{"compound": "Ba2Ta9Al6W9 intermetallic", "space_group": "P3", "method": "ML-r²SCAN", "real dielectric function ε_1(633 nm)": 5.1}
{"compound": "LaScAg4In2 intermetallic", "space_group": "P2/m", "method": "ML-r²SCAN", "real dielectric function ε_1(633 nm)": -4.7}
{"compound": "Y2InGa3", "space_group": "C2/c", "method": "ML-r²SCAN", "real dielectric function ε_1(633 nm)": 3.0}
{"compound": "ordered HgSe0.5Te0.5", "space_group": "P3m1", "method": "ML-r2SCAN+rVV10", "real dielectric function ε_1(633 nm)": 11.7}
{"compound": "ZnPd2Se3 (zinc palladium selenide)", "space_group": "P-3m1", "method": "ML-r²SCAN", "real dielectric function ε_1(633 nm)": 0.9}
{"compound": "Y2CS2", "space_group": "R-3m", "method": "ML-r2SCAN+rVV10", "real dielectric function ε_1(633 nm)": 4.4}
{"compound": "Ba2Pd3CuSb4 (barium palladium copper antimonide)", "space_group": "P-4m2", "method": "ML-r²SCAN", "real dielectric function ε_1(633 nm)": -2.5}
{"compound": "La6RuGa2", "space_group": "P-62m", "method": "ML-r²SCAN", "real dielectric function ε_1(633 nm)": -4.9}
{"compound": "Ca2Pt3InSi4", "space_group": "P-4m2", "method": "ML-r²SCAN", "real dielectric function ε_1(633 nm)": -4.1}
{"compound": "Hf2Ir2C3", "space_group": "R3m", "method": "ML-r²SCAN", "real dielectric function ε_1(633 nm)": 5.2}
{"compound": "Y2MoPt9 intermetallic", "space_group": "P4/mmm", "method": "ML-r²SCAN", "real dielectric function ε_1(633 nm)": 9.6}
{"compound": "Y2Ni4CuGa3 intermetallic", "space_group": "P-4m2", "method": "ML-r²SCAN", "real dielectric function ε_1(633 nm)": -7.6}
{"compound": "BaLa3Ga4", "space_group": "P4/mmm", "method": "ML-r²SCAN", "real dielectric function ε_1(633 nm)": -6.7}
{"compound": "LaIr2Pd intermetallic", "space_group": "I41/amd", "method": "ML-r²SCAN", "real dielectric function ε_1(633 nm)": -3.0}
{"compound": "TiMoSi4", "space_group": "C2/m", "method": "ML-r²SCAN", "real dielectric function ε_1(633 nm)": 12.5}
{"compound": "MoNi2Rh intermetallic", "space_group": "P4/mmm", "method": "ML-r²SCAN", "real dielectric function ε_1(633 nm)": -5.8}